Estimates, from a fitted model

For each compound: ML-estimated melting temperature [K]; ML-estimated atomic volume [Å³]; ML-estimated tensile modulus [gigapascals]
Cl₄SO | 225 25.5 10.0
ClCs₅Se₂ | 919 42.1 17.5
Y₂Bi₅F₂₁ | 967 13.82 77
SrSb | 1483 36.1 51
MgNi | 1271 14.40 102
BiCd₂O₆P | 1287 13.51 93
Hg₃W₂O₇ | 877 16.19 52
HSbCSe (Pnma) | 532 20.5 19.3